Learned estimates of DFT results for possibly hypothetical materials.

| Compound | Space group | Method | Mean atomic volume [Å³ per atom] |
|---|---|---|---|
| MgNi3As3 | Pmmn | ML-r2SCAN+rVV10 | 14.8 |